Task: estimate the ML-r²SCAN result for orthorhombic Mg₄NS₃ (Pmmm, orthorhombic).
Answer: bulk modulus of elasticity 82 GPa

Q: What does ML-r²SCAN give for CaIr2 (Fd-3m)?
A: The bulk modulus of elasticity is 181 GPa.

Q: What does ML-r2SCAN+rVV10 give for monoclinic Bi₄S₅Se (C2/m, monoclinic)?
A: The bulk modulus of elasticity is 35 GPa.

Task: estimate the ML-r²SCAN result for La4Al3Ni (P4/mmm).
Answer: bulk modulus of elasticity 52 GPa

Task: estimate the ML-r2SCAN+rVV10 result for monoclinic Ag₂OSe₃SiZn (Cm, monoclinic).
Answer: bulk modulus of elasticity 56 GPa

Task: estimate the ML-r²SCAN result for Cs3Ga3Te2O12 (Ia-3d).
Answer: bulk modulus of elasticity 111 GPa

Q: What does ML-r²SCAN give for monoclinic magnesium pyrophosphate (C2/m, monoclinic)?
A: The bulk modulus of elasticity is 129 GPa.

Q: What does ML-r²SCAN give for orthorhombic Al₃CaCu₂ (Cmcm, orthorhombic)?
A: The bulk modulus of elasticity is 82 GPa.

Q: What does ML-r²SCAN give for La2NbNi9 (P4/mmm)?
A: The bulk modulus of elasticity is 142 GPa.

Q: What does ML-r²SCAN give for monoclinic Au₃BiF₁₂ (C2/c, monoclinic)?
A: The bulk modulus of elasticity is 32 GPa.

Task: estimate the ML-r²SCAN result for triclinic Ge₂O₆Zr (P-1, triclinic).
Answer: bulk modulus of elasticity 103 GPa

Q: What does ML-r²SCAN give for rhombohedral PoRh₃S₂ (R-3, rhombohedral)?
A: The bulk modulus of elasticity is 117 GPa.

Task: estimate the ML-r2SCAN+U+rVV10 result for KFeI3 (Pa-3).
Answer: bulk modulus of elasticity 16 GPa

Q: What does ML-r²SCAN give for Ca2Hf2In2PdO11 (Cc)?
A: The bulk modulus of elasticity is 137 GPa.

Task: estimate the ML-r2SCAN+rVV10 result for monoclinic CuP₂ScSe₆ (C2, monoclinic).
Answer: bulk modulus of elasticity 21 GPa

Task: estimate the ML-r²SCAN result for orthorhombic Al₂HfRh (Cmcm, orthorhombic).
Answer: bulk modulus of elasticity 150 GPa